Compound & Theory & Remark & Electron tunneling barrier [eV] \\
\hline
amorphous Ge0.9Nd0.1O1.95 on 4H-SiC & ML-r²SCAN with hybrid band edges & a learned potential made the glass; this method failed a lab check; 4f levels left out & 0.1 \\
amorphous Sm$_{0.6}$Sr$_{0.4}$O$_{1.3}$–4H-SiC interface & ML-r²SCAN with hybrid band edges & a learned potential made the glass; this method failed a lab check; 4f levels left out & -0.5 \\
amorphous Zr$_{0.7}$La$_{0.3}$O$_{1.85}$–GaN interface & ML-r²SCAN with hybrid band edges & a learned potential made the glass; this method failed a lab check & 1.5 \\
amorphous Nb$_{0.9}$Sc$_{0.1}$O$_{2.4}$–4H-SiC interface & ML-r²SCAN with hybrid band edges & a learned potential made the glass; this method failed a lab check & -0.2 \\
amorphous Si0.8Ge0.2O2 on GaN & ML-r²SCAN with hybrid band edges & a learned potential made the glass; this method failed a lab check & 3.1 \\
amorphous Si0.9Al0.1O1.95 on AlGaAs2 & ML-r²SCAN with hybrid band edges & a learned potential made the glass; this method failed a lab check & 2.9 \\
amorphous Sc2Si2O7 on InP & ML-r²SCAN with hybrid band edges & a learned potential made the glass; this method failed a lab check & 3.4 \\
amorphous In$_{0.7}$Hf$_{0.3}$O$_{1.65}$–GaN interface & ML-r²SCAN with hybrid band edges & a learned potential made the glass; this method failed a lab check & -0.8 \\